Estimated by a model fitted to DFT

At the estimated r2SCAN+rVV10 level, P63/mmc MnSb(10-11) on I4/mmm WSi2(001) shows a work of separation of 2.31 J/m^2.
According to estimated r2SCAN+rVV10, SrAs(10-10) with a FeSn(20-21) overlayer (remark: this method failed a lab check: work of separation) has a work of separation of 1.38 J/m^2.
According to estimated r2SCAN+rVV10, Ta(110) with a Cd(0001) overlayer has a work of separation of 2.72 J/m^2.
At the estimated r2SCAN+rVV10 level, C2/m Ni3Sn4(20-1) on Cmce Ga(100) shows a work of separation of 1.8 J/m^2.
According to estimated r2SCAN+rVV10, ZrMo2(110) with a Nb3Au(110) overlayer has a work of separation of 5.6 J/m^2.
According to estimated r2SCAN+rVV10, ZnSiO3(110) with a cubic GaN(110) overlayer has a work of separation of 1.23 J/m^2.
According to estimated r2SCAN+rVV10, VFeSb(110) with a ZnSe(110) overlayer has a work of separation of 1.94 J/m^2.
At the estimated r2SCAN+rVV10 level, Cu(110) with a NbPd3(112) overlayer shows a work of separation of 3.54 J/m^2.
According to estimated r2SCAN+rVV10, ZnGa2O4(100) with an InN(11-20) overlayer has a work of separation of 2.66 J/m^2.
According to estimated r2SCAN+rVV10, F-43m CdS(110) on I-42d CdSnP2(110) has a work of separation of 1.3 J/m^2.
According to estimated r2SCAN+rVV10, P-3m1 CaMg2N2(0001) on C2/c Y2SiO5(10-1) has a work of separation of 1.39 J/m^2.
At the estimated r2SCAN+rVV10 level, a Zr(0001) coating on Ga2O3(11−20) (corundum type) (remark: this method failed a lab check: a work of adhesion's change between two substrates) shows a work of separation of 3.97 J/m^2.
According to estimated r2SCAN+rVV10, TbAs(100) with a Sr2Nb5O9(001) overlayer has a work of separation of 1.83 J/m^2.
According to estimated r2SCAN+rVV10, CoSn(10-10) with an Os(10-10) overlayer has a work of separation of 4.78 J/m^2.
At the estimated r2SCAN+rVV10 level, P63/mmc Ti3AlC2(0001) on P2/c GdTaO4(001) (remark: this method failed a lab check: work of separation) shows a work of separation of 2.56 J/m^2.
At the estimated r2SCAN+rVV10 level, WSi2(110) with a CoSi2(111) overlayer shows a work of separation of 3.05 J/m^2.
According to estimated r2SCAN+rVV10, Re(10-10) with a Nb3Se4(11-20) overlayer has a work of separation of 2.06 J/m^2.
According to estimated r2SCAN+rVV10, CuInSe2(110) with a HfRu(110) overlayer (remark: this method failed a lab check: work of separation) has a work of separation of 2.33 J/m^2.
According to estimated r2SCAN+rVV10, RuAl(100) with an YPd3(111) overlayer has a work of separation of 3.72 J/m^2.
At the estimated r2SCAN+rVV10 level, NiSi(001) with a cubic TaN(100) overlayer shows a work of separation of 2.34 J/m^2.
At the estimated r2SCAN+rVV10 level, Ama2 Sr2SnS4(100) on P213 ZrOS(110) shows a work of separation of 0.77 J/m^2.
According to estimated r2SCAN+rVV10, Zr3AlN(001) with a ZrGe2(021) overlayer has a work of separation of 2.8 J/m^2.
According to estimated r2SCAN+rVV10, I41/amd ScPO4(110) on R-3m LiRhO2(10-14) has a work of separation of 0.98 J/m^2.
At the estimated r2SCAN+rVV10 level, SrTa2O6(001) with a Cu3TaSe4(110) overlayer shows a work of separation of 0.57 J/m^2.